ML estimates (not first-principles results).

compound & space group & case & functional & remark & transition level above valence band (+1/0) [eV] \\
\hline
barium hexafluorotitanate & R-3m, no. 166 & Al-for-Ti substitution & ML-hybrid DFT (HSE06) & further charges may be stable & 0.89 \\
Zn$_4$B$_6$O$_{13}$ & I-43m, no. 217 & C-for-Zn substitution & ML-DD-RSH-CAM & further charges may be stable & 5.00 \\
F-type samarium disilicate & - & vacancy on the Sm sublattice & ML-hybrid DFT (HSE06) & further charges may be stable; 4f levels left out & 1.06 \\
lead(II) telluride & Fm-3m, no. 225 & Bi-for-Te substitution & ML-r2SCAN+rVV10 with HSE06 band edges & further charges may be stable & 0.10 \\
Mg$_3$SnO & Pm-3m, no. 221 & Mn interstitial & ML-DD-RSH-CAM & further charges may be stable & 0.29 \\
HfSeO$_3$ & Pnma, no. 62 & vacancy on the O sublattice & ML-DD-RSH-CAM & further charges may be stable & 2.22 \\
LiCa$_3$Hf$_3$F$_{19}$ & P-1, no. 2 & Ca self-interstitial & ML-hybrid DFT (HSE06) & further charges may be stable & 8.14 \\
SrY$_2$Te$_4$ & C2/m, no. 12 & La-for-Sr substitution & ML-hybrid DFT (HSE06) & further charges may be stable & 1.58 \\
BaAl$_2$TiO$_6$ & C2/c, no. 15 & Ti self-interstitial & ML-hybrid DFT (HSE06) & further charges may be stable & 5.18 \\
Tl$_3$O$_3$N & R-3m, no. 166 & vacancy on the O sublattice & ML-hybrid DFT (HSE06) & further charges may be stable & 1.06 \\
Cd$_2$ZnSe$_2$S & Cmc2$_1$, no. 36 & Ir-for-Zn substitution & ML-r2SCAN+rVV10 with HSE06 band edges & further charges may be stable & 0.86 \\
PtTiO4 & I41/a & interstitial Rh & ML-r2SCAN with HSE06 band edges & further charges may be stable & 1.85 \\
W$_8$Se$_9$S$_{16}$ & P-3, no. 147 & S self-interstitial & ML-r2SCAN+rVV10 with HSE06 band edges & further charges may be stable & 0.21 \\
Sr$_3$Al$_2$Si$_3$O$_{12}$ & Ia-3d, no. 230 & Zr-for-Al substitution & ML-r2SCAN with HSE06 band edges & further charges may be stable & 5.17 \\
FrLiWO$_4$ & I-4, no. 82 & F-for-O substitution & ML-r2SCAN with HSE06 band edges & further charges may be stable & 4.15 \\
potassium beryllium phosphate & Pna2$_1$, no. 33 & F-for-O substitution & ML-r2SCAN with HSE06 band edges & further charges may be stable & 4.59 \\
YHfO3F & R3 & Hf on Y's site & ML-r2SCAN with HSE06 band edges & further charges may be stable & 5.64 \\
AlGaP$_2$ & I-42d, no. 122 & Ga self-interstitial & ML-r2SCAN+rVV10 with HSE06 band edges & further charges may be stable & 2.24 \\
C20H15OPS2 & P-1 & N on O's site & ML-r2SCAN with HSE06 band edges & further charges may be stable & 0.01 \\
Ag2GaAlS4 & I-4 & Fe on Ga's site & ML-DD-RSH-CAM & further charges may be stable & 0.01 \\
thorium nitride fluoride & P4/nmm, no. 129 & N self-interstitial & ML-r2SCAN+rVV10 with HSE06 band edges & further charges may be stable & 1.13 \\
Ba$_2$Y$_2$O$_5$ & C2/m, no. 12 & Tm-for-Y substitution & ML-hybrid DFT (HSE06) & further charges may be stable; 4f levels left out & 0.55 \\
BaTi4(PO4)6 & R-3 & Ti on Ba's site & ML-r2SCAN with HSE06 band edges & further charges may be stable & 3.45 \\
In$_3$GaO$_6$ & R-3, no. 148 & Cl-for-O substitution & ML-r2SCAN with HSE06 band edges & further charges may be stable & 2.94 \\
Ni$_3$GeO$_5$ & P-31m, no. 162 & Br-for-O substitution & ML-r2SCAN with HSE06 band edges & further charges may be stable & 3.67 \\
SrCd4Pb3F16 & P-1 & F vacancy & ML-r2SCAN with HSE06 band edges & further charges may be stable & 4.04 \\
barium monoxide & Pbcm, no. 57 & F-for-O substitution & ML-hybrid DFT (HSE06) & further charges may be stable & 3.87 \\
N2O5 & P21/m & N vacancy & ML-r2SCAN+rVV10 with HSE06 band edges & further charges may be stable & 1.50 \\
CdBe$_2$Se$_3$ & Fdd2, no. 43 & Fe-for-Cd substitution & ML-hybrid DFT (HSE06) & further charges may be stable & 0.33 \\
MgTiIrAl & F-43m, no. 216 & Ge-for-Al substitution & ML-r2SCAN with HSE06 band edges & further charges may be stable & 1.44 \\
KNaCu$_6$S$_4$ & R-3m, no. 166 & K on the Cu site & ML-r2SCAN with HSE06 band edges & further charges may be stable & 0.19 \\
Y2SeS2 & Pnma & interstitial S & ML-hybrid DFT (HSE06) & further charges may be stable & 0.33 \\